Surrogate-model predictions

[ML-predicted r2SCAN+rVV10] Fd-3m SrPd2(100) on Pa-3 FeS2(100) (remark: this method failed a lab check: work of separation): separation work = 1.74 J m⁻²
[ML-predicted r2SCAN+rVV10] tetragonal PrOI (001)/trigonal La2O2S (01-11) junction: separation work = 0.23 J m⁻²
[ML-predicted r2SCAN+rVV10] α-ThSiO4 (100)/hexagonal GaS (0001) junction: separation work = 0.37 J m⁻²
[ML-predicted r2SCAN+rVV10] I4/mcm Hf2Ge(112) on Pm-3m ThTe(111): separation work = 3.02 J m⁻²
[ML-predicted r2SCAN+rVV10] α-Ga (001)/tetragonal MoSi2 (101) junction: separation work = 2.16 J m⁻²
[ML-predicted r2SCAN+rVV10] cubic LaH2 (110)/hexagonal BaAg5 (0001) junction: separation work = 1.18 J m⁻²
[ML-predicted r2SCAN+rVV10] cubic Pd3Sn (110)/tetragonal TiAl (101) junction: separation work = 3.7 J m⁻²
[ML-predicted r2SCAN+rVV10] C15 MgCu2 (110)/hexagonal NbN (10-10) junction: separation work = 2.17 J m⁻²
[ML-predicted r2SCAN+rVV10] cubic LaTe (100)/orthorhombic FeAl6 (001) junction: separation work = 1.27 J m⁻²
[ML-predicted r2SCAN+rVV10] C40 TaGe2 (10-10)/hexagonal Be (10-10) junction: separation work = 2.79 J m⁻²
[ML-predicted r2SCAN+rVV10] cubic RuAl (100)/cubic PbTe (100) junction (remark: this method failed a lab check: work of separation): separation work = 2.91 J m⁻²
[ML-predicted r2SCAN+rVV10] orthorhombic YF3 (101)/rhombohedral NaTmS2 (0001) junction: separation work = 0.58 J m⁻²
[ML-predicted r2SCAN+rVV10] hexagonal Tc (10-10)/trigonal Ag2BaS2 (0001) junction (remark: this method failed a lab check: work of separation): separation work = 1.79 J m⁻²
[ML-predicted r2SCAN+rVV10] R-3m B13C2(0001) on Pm-3m SmRh(111): separation work = 3.7 J m⁻²
[ML-predicted r2SCAN+rVV10] orthorhombic AgCu2PS4 (010)/tetragonal BiOBr (001) junction: separation work = 0.26 J m⁻²
[ML-predicted r2SCAN+rVV10] I-4 ZnGa2Se4(001) on Fm-3m CaS(100): separation work = 0.84 J m⁻²
[ML-predicted r2SCAN+rVV10] P63/mmc Ru(10-10) on Pnma Cr3C(010): separation work = 7.16 J m⁻²
[ML-predicted r2SCAN+rVV10] hexagonal Ru (10-11)/rhombohedral Fe2O3 (01-12) junction (remark: this method failed a lab check: work of separation): separation work = 2.22 J m⁻²
[ML-predicted r2SCAN+rVV10] D03 Fe3Si (110)/tetragonal Ti5Si4 (001) junction: separation work = 3.24 J m⁻²
[ML-predicted r2SCAN+rVV10] β-WP2 (021)/tetragonal LuVO4 (110) junction (remark: this method failed a lab check: work of separation): separation work = 0.51 J m⁻²
[ML-predicted r2SCAN+rVV10] hexagonal Ru (0001)/orthorhombic Bi2O2S (021) junction (remark: this method failed a lab check: work of separation): separation work = 1.58 J m⁻²
[ML-predicted r2SCAN+rVV10] Pm-3m RuAl(100) on P-4m2 AlGaAs2(112) [zincblende (110)] (remark: this method failed a lab check: work of separation): separation work = 3.86 J m⁻²
[ML-predicted r2SCAN+rVV10] P-4m2 AlInAs2(100) [zincblende (110)] on Ama2 Sr2GeSe4(100): separation work = 0.6 J m⁻²
[ML-predicted r2SCAN+rVV10] monoclinic Ir4Si5 (10-1)/rhombohedral Sb (0001) junction: separation work = 1.04 J m⁻²
[ML-predicted r2SCAN+rVV10] Ca(001) on LaAlO3(10−10) (rhombohedral perovskite structure) (remark: this method failed a lab check: a work of adhesion's change between two substrates): ideal work of separation (W_sep) = 1.13 J m⁻²
[ML-predicted r2SCAN+rVV10] cubic TiW (110) [bcc (110)]/cubic LaCd (110) junction: separation work = 2.64 J m⁻²
[ML-predicted r2SCAN+rVV10] hexagonal Hf (10-11)/tetragonal CoGa3 (100) junction: separation work = 3.53 J m⁻²
[ML-predicted r2SCAN+rVV10] hexagonal SrPd5 (0001)/rhombohedral CrBr3 (0001) junction (remark: this method failed a lab check: work of separation): separation work = 0.75 J m⁻²
[ML-predicted r2SCAN+rVV10] Fm-3m ZrO2(111) on Imma BaPbO3(110): separation work = 0.86 J m⁻²
[ML-predicted r2SCAN+rVV10] tetragonal Zr2Si (001)/B2 TiTc (100) junction: separation work = 4.75 J m⁻²
[ML-predicted r2SCAN+rVV10] TiN (001)/Pd2Si (0001) (remark: this method has passed no lab check, and failed one on pairs that react): ideal work of separation (W_sep) = 1.98 J m⁻²
[ML-predicted r2SCAN+rVV10] P-3m1 Co2AlSi2(01-11) on I4/m Hf5Te4(110): separation work = 1.45 J m⁻²